Rough figures, taken from calculations and perturbed at random

formula; case; method; remark; binding energy of the pair in charge state -1 [eV]
monoclinic HfO2; S on the O sublattice adjacent to an interstitial Cu atom; approximate HSE06; a level of S_O–Cu_i may be missing; 0.73